Estimated by a model fitted to DFT

4H-silicon carbide, N_i-Be_Si pair by ML-estimated DFT-HSE06 -> binding energy (positive if they attract) (Be_Si(-1) + N_i(+1) → Be_Si–N_i(0)) 2.85 eV
baddeleyite-type hafnium oxide, I_O-Be_Hf pair by surrogate DFT-HSE06 -> binding energy (positive if they attract) (Be_Hf(0) + I_O(+1) → Be_Hf–I_O(+1)) 3.99 eV
theta-alumina, K_i-Fe_Al pair by surrogate DFT-HSE06 -> binding energy (positive if they attract) (between neutral defects) 3.56 eV
beta-Ga2O3 (C2/m), Mo on Ga's site next to Zr on Ga's site by estimated DFT-HSE06 -> binding energy (positive if they attract) (between neutral defects) 0.08 eV